{"formula": "W₃Nb/amorphous HfO₂ interface", "xc": "ML-r2SCAN", "remark": "a learned potential made the glass", "work per unit area to separate the interface without relaxation [J/m^2]": 3.05}
{"formula": "crystalline Ti₃ZrC₄/amorphous HfO₂ interface, interfacial oxygen 7 nm⁻²", "xc": "ML-r2SCAN", "remark": "a learned potential made the glass", "work per unit area to separate the interface without relaxation [J/m^2]": 3.16}
{"formula": "PtMn/amorphous Al₂O₃ interface", "xc": "ML-r2SCAN", "remark": "a learned potential made the glass", "work per unit area to separate the interface without relaxation [J/m^2]": 1.63}
{"formula": "crystalline Nb₃ZrN₄/amorphous ZrO₂ interface", "xc": "ML-r2SCAN", "remark": "a learned potential made the glass", "work per unit area to separate the interface without relaxation [J/m^2]": 2.32}
{"formula": "NbPd on amorphous ZrO2", "xc": "ML-r2SCAN", "remark": "a learned potential made the glass", "work per unit area to separate the interface without relaxation [J/m^2]": 2.46}
{"formula": "crystalline Nb₃Ta/amorphous SiO₂ interface", "xc": "ML-r2SCAN", "remark": "a learned potential made the glass", "work per unit area to separate the interface without relaxation [J/m^2]": 2.43}
{"formula": "Mo₃Ru/amorphous HfSiO₄ interface", "xc": "ML-r2SCAN", "remark": "a learned potential made the glass", "work per unit area to separate the interface without relaxation [J/m^2]": 1.70}
{"formula": "Pt₃Ti/amorphous HfSiO₄ interface", "xc": "ML-r2SCAN", "remark": "a learned potential made the glass", "work per unit area to separate the interface without relaxation [J/m^2]": 1.17}